{"formula": "Na₅Ca₂Al(PO₄)₄", "sg": "Cc, monoclinic", "xc": "ML-r2SCAN shifted to the HSE06 gap", "threshold energy for direct absorption of 1 per micrometer [eV]": 7.5}
{"formula": "SrCa₇Mg₈Ti₄P₂N₁₄", "sg": "C2/m, monoclinic", "xc": "ML-r2SCAN shifted to the HSE06 gap", "threshold energy for direct absorption of 1 per micrometer [eV]": 2.3}
{"formula": "FrAsI₆", "sg": "C2/c, monoclinic", "xc": "ML-r2SCAN+rVV10 shifted to the HSE06 gap", "threshold energy for direct absorption of 1 per micrometer [eV]": 1.1}
{"formula": "Gd2Cu(PuO3)4", "sg": "P21/c", "xc": "ML-r2SCAN shifted to the HSE06 gap", "threshold energy for direct absorption of 1 per micrometer [eV]": 2.5}
{"formula": "TaAg₃GeTe₂Se₃", "sg": "Fmm2, orthorhombic", "xc": "ML-r2SCAN+rVV10 shifted to the HSE06 gap", "threshold energy for direct absorption of 1 per micrometer [eV]": 1.3}
{"formula": "MnInCl5", "sg": "C2/c", "xc": "ML-r2SCAN+U shifted to the HSE06 gap", "threshold energy for direct absorption of 1 per micrometer [eV]": 4.2}
{"formula": "thallium hexafluorogermanate (Tl₂GeF₆)", "sg": "Fm-3m, cubic", "xc": "ML-r2SCAN shifted to the HSE06 gap", "threshold energy for direct absorption of 1 per micrometer [eV]": 6.0}
{"formula": "Ruddlesden–Popper Sr₄Ti₃O₁₀", "xc": "ML-r2SCAN shifted to the HSE06 gap", "threshold energy for direct absorption of 1 per micrometer [eV]": 4.0}
{"formula": "CoTi4O6", "sg": "P21", "xc": "ML-r2SCAN+U shifted to the HSE06 gap", "threshold energy for direct absorption of 1 per micrometer [eV]": 1.3}
{"formula": "K₄Pd(PO₄)₂", "sg": "C2/m, monoclinic", "xc": "ML-r2SCAN shifted to the HSE06 gap", "threshold energy for direct absorption of 1 per micrometer [eV]": 4.7}
{"formula": "Tl₃TaSe₂Te₂", "sg": "Fmm2, orthorhombic", "xc": "ML-r2SCAN+rVV10 shifted to the HSE06 gap", "threshold energy for direct absorption of 1 per micrometer [eV]": 2.2}
{"formula": "MgV2O2F8", "sg": "P1", "xc": "ML-r2SCAN+rVV10 shifted to the HSE06 gap", "threshold energy for direct absorption of 1 per micrometer [eV]": 5.3}
{"formula": "C₁₄H₁₂F₂N₂O₃", "sg": "P-1, triclinic", "xc": "ML-r2SCAN+rVV10 shifted to the HSE06 gap", "threshold energy for direct absorption of 1 per micrometer [eV]": 3.8}
{"formula": "Rb₃TlAg₂AsI₆Cl₃", "sg": "P-1, triclinic", "xc": "ML-r2SCAN shifted to the HSE06 gap + SOC", "threshold energy for direct absorption of 1 per micrometer [eV]": 1.6}
{"formula": "C₇H₇Cl₂N", "sg": "P2₁/c, monoclinic", "xc": "ML-r2SCAN+rVV10 shifted to the HSE06 gap", "threshold energy for direct absorption of 1 per micrometer [eV]": 4.3}
{"formula": "RbAlSbH", "sg": "R-3m, rhombohedral", "xc": "ML-r2SCAN shifted to the HSE06 gap", "threshold energy for direct absorption of 1 per micrometer [eV]": 2.5}
{"formula": "KAuThSe₃", "sg": "Cmcm, orthorhombic", "xc": "ML-r2SCAN+rVV10 shifted to the HSE06 gap", "threshold energy for direct absorption of 1 per micrometer [eV]": 2.6}
{"formula": "BaBiInS₄", "sg": "P2₁/m, monoclinic", "xc": "ML-r2SCAN shifted to the HSE06 gap + SOC", "threshold energy for direct absorption of 1 per micrometer [eV]": 2.1}
{"formula": "CdAl12O19", "sg": "P63/mmc", "xc": "ML-r2SCAN shifted to the HSE06 gap + SOC", "threshold energy for direct absorption of 1 per micrometer [eV]": 5.6}
{"formula": "Fr2MnF5", "sg": "I4mm", "xc": "ML-r2SCAN shifted to the HSE06 gap", "threshold energy for direct absorption of 1 per micrometer [eV]": 5.2}
{"formula": "K10Be4O9", "sg": "P-1", "xc": "ML-r2SCAN shifted to the HSE06 gap", "threshold energy for direct absorption of 1 per micrometer [eV]": 4.5}
{"formula": "YMgAuO₃", "sg": "P2₁/c, monoclinic", "xc": "ML-r2SCAN shifted to the HSE06 gap", "threshold energy for direct absorption of 1 per micrometer [eV]": 3.5}
{"formula": "BaTe₃C₆", "sg": "Cmc2₁, orthorhombic", "xc": "ML-r2SCAN+rVV10 shifted to the HSE06 gap", "threshold energy for direct absorption of 1 per micrometer [eV]": 1.3}
{"formula": "KP(CO3)2", "sg": "R-3", "xc": "ML-r2SCAN+U shifted to the HSE06 gap", "threshold energy for direct absorption of 1 per micrometer [eV]": 6.6}